Estimates, from a fitted model

For each compound: ML-estimated static relative permittivity; ML-estimated thermal conductivity [W/(cm K)]; ML-estimated highest optical phonon frequency [cm⁻¹]; ML-estimated volume per atom [Å³ per atom]; ML-estimated band-gap energy [eV]
Ba2.5Ca0.5MnSrO6: 16.8 0.0124 630 15.87 2.0
Ta4CuBi2O14: 55 0.0186 900 12.57 2.3
CoWMoO6: 19.0 0.0404 890 11.00 1.7
CaPbO3: 18.0 0.0277 590 13.69 2.3
SbF5: 4.89 0.0257 750 15.06 6.4
Sr2GeO4 [R-3]: 10.9 0.0278 790 15.27 5.1
Mg3Sc2(VO4)4: 10.3 0.0317 960 12.32 3.1
Cd3TeO6: 12.5 0.0363 710 12.94 2.8